formula, functional, remark, estimated electronic gap counting tail states [eV]
Sc0.47Si0.37Y0.16OxNy glass (N/(N+O) = 0.16), ML-DFT (r2SCAN), a learned potential made the glass, 3.48